Surrogate-model predictions for materials that may not exist (not calculations)

| Crystal | Space group | System | Theory | E_vac − EF [eV] |
|---|---|---|---|---|
| LaB6 | Pm-3m | (211) surface | ML-r2SCAN | 3.87 |